Estimates, from a fitted model

For each compound: ML-estimated energy gap [eV]; ML-estimated highest optical phonon frequency [THz]; ML-estimated modulus of compression [GPa]
AuI3 (space group P63/m) | 0.97 5.38 12.4
Se0.92Te0.08 | 1.69 7.39 15.9
MgS0.89Se0.11 | 4.94 9.88 74
Hg2GeSe2S2 | 1.69 11.3 39.8
Zn0.25Ni0.75O | 3.58 16.1 187
GeSe0.97S0.03 | 1.19 7.56 36.2
CeGdS2O | 1.64 13.0 91
Cd3S3O10 | 5.10 33.0 56